Estimated by a model fitted to DFT

ML-HSE06 hybrid DFT predicts that Lu on Hf's site next to Nb on Hf's site in HfO2 (space group Pca21) (remark: shallow levels aren't counted) has a transition level above valence band (0/-1) of 4 eV. ML-estimated HSE06 hybrid DFT gives the (Ca_{Si}–Oᵢ) defect complex in alpha-quartz SiO₂ (remark: shallow levels aren't counted) a transition level above valence band (-1/-2) of 4.29 eV. estimated HSE06 hybrid DFT gives the (Sc_{Ga}–V_{Ga}) defect complex in beta-Ga₂O₃ (space group C2/m) (remark: shallow levels aren't counted) a transition level above valence band (-1/-2) of 2 eV. ML-HSE06 hybrid DFT predicts that Ba on Zr's site next to Hf on Zr's site in monoclinic ZrO2 (space group P21/c) (remark: shallow levels aren't counted) has a transition level above valence band (+1/0) of 0.66 eV. surrogate HSE06 hybrid DFT gives the (F_{O}–Sn_{Al}) defect complex in α-Al₂O₃ (space group R3̄c) (remark: shallow levels aren't counted) a transition level above valence band (0/-2) of 7.22 eV. surrogate HSE06 hybrid DFT predicts that the (Se_{N}–V_{Al}) defect complex in wurtzite AlN (space group P6₃mc) (remark: shallow levels aren't counted) has a transition level above valence band (+1/0) of 1.7 eV. ML-HSE06 hybrid DFT predicts that Ta on La's site next to interstitial Cr in rhombohedral LaAlO3 (space group R-3c) (remark: shallow levels aren't counted) has a transition level above valence band (+4/+3) of 2.46 eV. ML-estimated HSE06 hybrid DFT gives the (As_{Hf}–B_{Hf}) defect complex in ordered Hf₀.₅Zr₀.₅O₂ (space group Pc) (atomically ordered alloy) (remark: shallow levels aren't counted) a transition level above valence band (-4/-5) of 5.55 eV. ML-HSE06 hybrid DFT predicts that the (Al_{Y}–K_{Y}) defect complex in C-type Y₂O₃ (remark: shallow levels aren't counted) has a transition level above valence band (0/-1) of 1.58 eV. surrogate HSE06 hybrid DFT gives the (Mn_{B}–W_{B}) defect complex in cubic BN (remark: shallow levels aren't counted) a transition level above valence band (0/-1) of 4.63 eV. ML-estimated HSE06 hybrid DFT gives interstitial Na next to interstitial Ni in rutile TiO2 (space group P42/mnm) (remark: shallow levels aren't counted) a transition level above valence band (+3/+2) of 1.8 eV. estimated HSE06 hybrid DFT predicts that the (Al_{Hf}–Re_{Hf}) defect complex in HfSiO₄ (space group I4₁/amd) (remark: shallow levels aren't counted) has a transition level above valence band (-3/-4) of 6.82 eV. estimated HSE06 hybrid DFT gives Re on Sn's site next to a vacancy of O in alpha-SnO (remark: shallow levels aren't counted) a transition level above valence band (+3/+2) of 0.18 eV. estimated HSE06 hybrid DFT gives the (Ga_{Ce}–Kᵢ) defect complex in ceria (CeO₂) (remark: shallow levels aren't counted) a transition level above valence band (-1/-2) of 3.36 eV. surrogate HSE06 hybrid DFT predicts that the (Ag_{Si}–Naᵢ) defect complex in diamond cubic Si (remark: shallow levels aren't counted) has a transition level above valence band (0/-1) of 0.77 eV. ML-HSE06 hybrid DFT gives N on O's site next to interstitial Co in Cu2O (space group Pn-3m) (remark: shallow levels aren't counted) a transition level above valence band (+2/+1) of 0.04 eV. ML-predicted HSE06 hybrid DFT gives the (Cuᵢ–Mnᵢ) defect complex in 2H-WSe₂ (space group P6₃/mmc) (remark: shallow levels aren't counted) a transition level above valence band (+2/+1) of 0.88 eV. ML-predicted HSE06 hybrid DFT gives the (C_{O}–Naᵢ) defect complex in rutile SnO₂ (remark: shallow levels aren't counted) a transition level above valence band (+7/+5) of 0.88 eV. surrogate HSE06 hybrid DFT gives the (C_{Ga}–Fᵢ) defect complex in alpha-GaN (remark: shallow levels aren't counted) a transition level above valence band (+2/+1) of 0.46 eV. ML-predicted HSE06 hybrid DFT gives the (F_{O}–Lu_{Be}) defect complex in α-BeO (remark: shallow levels aren't counted) a transition level above valence band (0/-2) of 7.79 eV. surrogate HSE06 hybrid DFT predicts that the (S_{O}–Ti_{In}) defect complex in c-In₂O₃ (remark: shallow levels aren't counted) has a transition level above valence band (+3/+1) of 1.35 eV. ML-predicted HSE06 hybrid DFT gives a pair made of substitutional tin on the silicon site and a vanadium interstitial defect in β-Si₃N₄ (remark: shallow levels aren't counted) a transition level above valence band (+1/0) of 2.59 eV. surrogate HSE06 hybrid DFT gives the (Ag_{Ge}–Li_{Ge}) defect complex in quartz-type GeO₂ (remark: shallow levels aren't counted) a transition level above valence band (+1/0) of 1.16 eV. estimated HSE06 hybrid DFT gives the (V_{Zn}–Inᵢ) defect complex in ZnGaInO₄ (space group P2/m) (atomically ordered alloy) (remark: shallow levels aren't counted) a transition level above valence band (+2/+1) of 0.06 eV.